Estimated by a model fitted to DFT

compound & method & remark & work of separation [J/m²] \\
\hline
tetragonal AlInAs2(112) [zincblende (110)]/cubic Rb2Se(110) junction & surrogate r²SCAN+rVV10 & - & 0.64 \\
C11b TaNi2(110)/cubic CaTe(100) junction & surrogate r²SCAN+rVV10 & this method failed a lab check: work of separation & 1.22 \\
hexagonal V2AlC(0001)/hexagonal Hf5Si3(0001) junction & surrogate r²SCAN+rVV10 & - & 4.62 \\
trigonal HfTe2(0001)/hexagonal ScTe(10-10) junction & surrogate r²SCAN+rVV10 & - & 0.24 \\
rutile-type RuO2(100)/trirutile MgSb2O6(001) junction & surrogate r²SCAN+rVV10 & this method failed a lab check: work of separation & 1.42 \\
hexagonal Pt2B(0001)/hexagonal MnAs(10-10) junction & surrogate r²SCAN+rVV10 & - & 2.23 \\
hexagonal YSF(0001)/cubic Si(111) junction & surrogate r²SCAN+rVV10 & - & 1.11 \\
orthorhombic P(010)/tetragonal Ga2AsP(112) [zincblende (110)] junction & surrogate r²SCAN+rVV10 & - & 0.26 \\
Pnma ZrPtGe(001) on P41212 Ti5Si4(100) & surrogate r²SCAN+rVV10 & - & 3.71 \\
cubic V3Si(110)/orthorhombic CoB(210) junction & surrogate r²SCAN+rVV10 & - & 5.06 \\
P4132 Nb3Al2C(110) on Pm-3m Ti3InN(110) & surrogate r²SCAN+rVV10 & - & 4.5 \\
Pm-3m NbIr3(110) on C2/m Al2O3(100) & surrogate r²SCAN+rVV10 & this method failed a lab check: work of separation & 1.36 \\